Calculated results with some random noise added

approximate HSE06 predicts that Ta substituting for Hf adjacent to substitutional Si on the Hf site in monoclinic HfO2 (space group P21/c) has a binding energy (positive if they attract) (Si_Hf(0) + Ta_Hf(0) → Si_Hf–Ta_Hf(0)) of 0.48 eV.